# ML estimates for possibly hypothetical materials (not calculations)

At the ML-r2SCAN level, Fe2AlGe2 (No. 116) shows a mean linear thermal expansion at 300 K of 13.7 ppm/K.
According to ML-r2SCAN, ZnPtAl (P-62m) has a formation energy of -0.70 eV/atom.
At the ML-r2SCAN level, the (11-20) surface of BeCO3 (beryllium carbonate) (No. 167) shows a surface energy of 0.42 J/m2.
According to ML-r2SCAN, BaSm2MnHPO2I2(11-20) surface (No. 160) (remark: 4f levels left out) has an ionization energy of 4.14 eV.
At the ML-HSE06+SOC level, In0.6875Al0.25Ga0.0625P/Hg0.3125Mg0.6875S0.625Te0.375 on InP(001) (remark: this method failed a lab check) shows an electron barrier from the first layer into the second of -0.29 eV.
At the ML-r²SCAN+rVV10 with HSE06 band edges level, a film of WC(10-10) on cubic LaAlO3(110) (remark: this method failed a lab check) shows an electron barrier of 1.34 eV.
According to ML-r²SCAN+rVV10 with HSE06 band edges, Ru on Ni's site in Ni2GeO4 (Fddd) (remark: further charges may be stable) has a transition level above valence band (0/-1) of 3.54 eV.
At the ML-r2SCAN level, the (011) surface of HfSc3Zn2Sb6 (Imm2) shows a work function of 4.56 eV.
According to ML-r²SCAN+rVV10 with HSE06 band edges, I-42d AgInS2(110) on F-43m SiGe(110) has a valence offset (film less substrate) of -1.27 eV.
At the ML-HSE06 level, Mg3Mn4Si3O12S (No. 218) shows an electronic permittivity of 2.77.
According to an ML model of a dielectric-dependent hybrid+SOC, the interface of SrHfO3 with KNbO3, pseudomorphic on SrTiO3(001) (remark: this method failed a lab check) has a hole barrier from the first layer into the second of -0.25 eV.
At the ML-r²SCAN+rVV10 with HSE06 band edges level, a film of TaAs(001) on cubic La2O3(110) (remark: this method failed a lab check) shows an electron barrier of 0.92 eV.
At the ML-r2SCAN level, the (001) surface of Ba3Gd2O5F2 (I4/mmm) (from the bulk band edges) shows an ionization energy of 3.66 eV.
According to ML-r²SCAN with HSE06 band edges, NbN on Ge(001) (remark: this method failed a lab check) has an electron barrier of 0.72 eV.
According to ML-r2SCAN, BaNiAl5 (No. 123) has a plasma frequency of 4.60 eV.
At the ML-r²SCAN+rVV10 with HSE06 band edges level, Ba2ZnAs2(110) on a NiF2(101) substrate shows a valence offset (film less substrate) of 4.01 eV.